Estimated by a model fitted to DFT

| formula | symmetry | case | functional | remark | result |
|---|---|---|---|---|---|
| anatase (titanium dioxide) | - | tungsten-zinc pair (W_Ti–Zn_Ti) | estimated HSE06 | shallow levels aren't counted | (+2/0) charge transition level above the VBM 0.96 eV |
| α-alumina | - | silver-phosphorus pair (Ag_Al–P_O) | estimated HSE06 | - | binding energy Eb (isolated defects minus complex) for Ag_Al^{-2} + P_O^{+1} ⇌ (Ag_Al–P_O)^{-1} 1.79 eV |
| zircon-type hafnium silicate | - | nitrogen-chlorine pair (N_O–Cl_i) | ML-HSE06 | shallow levels aren't counted | (+4/+2) charge transition level above the VBM 0.64 eV |
| 4H-silicon carbide | - | fluorine-indium pair (F_C–In_C) | surrogate HSE06 | - | binding energy Eb (isolated defects minus complex) for neutral defects 3.35 eV |
| ferroelectric orthorhombic hafnium oxide | - | nitrogen-potassium pair (N_O–K_i) | ML-predicted HSE06 | shallow levels aren't counted | (0/−2) charge transition level above the VBM 5.78 eV |
| c-silicon | - | tellurium-cobalt pair (Te_Si–Co_i) | estimated HSE06 | - | binding energy Eb (isolated defects minus complex) for Te_Si^{+1} + Co_i^{+1} ⇌ (Te_Si–Co_i)^{+2} -0.22 eV |
| alpha-quartz SiO2 | P3221 | Ga on Si's site next to Lu on Si's site | ML-predicted HSE06 | - | binding energy Eb (isolated defects minus complex) for Ga_Si^{0} + Lu_Si^{0} ⇌ (Ga_Si–Lu_Si)^{0} 1.05 eV |
| wurtzite gallium nitride | - | fluorine-gallium pair (F_N–Ga_N) | estimated HSE06 | shallow levels aren't counted | (+3/+2) charge transition level above the VBM 0.84 eV |